TaRhIr2 in P4/mmm, (210) surface / ML-r2SCAN / work function Φ: 4.69 eV
NbTeF₉ in R3, No. 146 / ML-r2SCAN+rVV10 / bulk elastic modulus: 15.6 GPa
La₃Rh₂Zn₂Ta₄(017) in Immm, No. 71 / ML-r2SCAN / work function Φ: 3.38 eV
ZrH on AlGaSb2(001) / ML-r2SCAN with HSE06 band edges (remark: this method failed a lab check) / Schottky barrier to the conduction band: 0.41 eV
ML PtTe₂/Nb(110) interface / ML-r2SCAN+rVV10 / work per unit area to rigidly separate the interface: 2.02 J m-2
SrCuO2 in P4/mmm, O migration by the interstitial mechanism, path: the easiest / ML-r2SCAN on a learned potential's paths / E_m: 1.26 eV
Zr₆ScRuN₉ in Cm, No. 8 / ML-r2SCAN / rigidity modulus: 119 GPa
Zr₂BeSi(001) in P2₁/m, No. 11 / ML-r2SCAN / work function Φ: 2.92 eV